{"formula": "Co(0001)–anatase-structured TiO₂(001) interface", "xc": "ML-r²SCAN+rVV10 with HSE06 band edges", "electron barrier [eV]": 0.28}
{"formula": "Au(111)–Na₂O(111) interface", "xc": "ML-r²SCAN+rVV10 with HSE06 band edges", "electron barrier [eV]": 2.64}
{"formula": "Ir(111)–β-silicon nitride-structured Si₃N₄(0001) interface", "xc": "ML-r²SCAN+rVV10 with HSE06 band edges", "electron barrier [eV]": 4.25}
{"formula": "Re(0001) on Sr-ended SrSnO3(010) (orthorhombic perovskite structure)", "xc": "ML-r²SCAN+rVV10 with HSE06 band edges", "electron barrier [eV]": 0.14}
{"formula": "Cu₃Au(111)–ZrO2-terminated BaZrO₃(001) interface", "xc": "ML-r²SCAN+rVV10 with HSE06 band edges", "electron barrier [eV]": 1.85}
{"formula": "TiAl(101)–SnO2-terminated BaSnO₃(001) interface", "xc": "ML-r²SCAN+rVV10 with HSE06 band edges", "electron barrier [eV]": -0.68}
{"formula": "Au(001) on Li2SiO3(100) (lithium metasilicate structure)", "xc": "ML-r²SCAN+rVV10 with HSE06 band edges", "electron barrier [eV]": 4.26}
{"formula": "Ag(111)–Si-terminated La₂SiO₅(010) interface", "xc": "ML-r²SCAN+rVV10 with HSE06 band edges", "electron barrier [eV]": 2.43}
{"formula": "Ba(110)–rutile-structured GeO₂(100) interface", "xc": "ML-r²SCAN+rVV10 with HSE06 band edges", "electron barrier [eV]": -0.22}
{"formula": "Sb(0001)–zinc blende-structured BN(110) interface", "xc": "ML-r²SCAN+rVV10 with HSE06 band edges", "electron barrier [eV]": 2.41}
{"formula": "Pt₃Sn(111)–MgF₂(110) interface", "xc": "ML-r²SCAN+rVV10 with HSE06 band edges", "electron barrier [eV]": 3.29}
{"formula": "Re(0001)–rutile-structured SiO₂(100) interface", "xc": "ML-r²SCAN+rVV10 with HSE06 band edges", "electron barrier [eV]": 2.92}
{"formula": "Cu₃Au(111)–Hf-terminated SrHfO₃(101) interface", "xc": "ML-r²SCAN+rVV10 with HSE06 band edges", "electron barrier [eV]": 2.77}
{"formula": "Al₃Sc(111)–TeO₂(101) interface", "xc": "ML-r²SCAN+rVV10 with HSE06 band edges", "electron barrier [eV]": 1.46}
{"formula": "Na(110) on AlN(11−20) (wurtzite structure)", "xc": "ML-r²SCAN+rVV10 with HSE06 band edges", "electron barrier [eV]": 2.30}
{"formula": "Sb(0001)–LaOCl(001) interface", "xc": "ML-r²SCAN+rVV10 with HSE06 band edges", "electron barrier [eV]": 2.00}